Rough figures, taken from calculations and perturbed at random

crystal  case  theory  energy barrier for migration along [1 0 1] [eV]
monoclinic zirconia  vanadium hopping between interstitial positions, q = +2, unpaired electrons: 3  approximate r2SCAN  2.08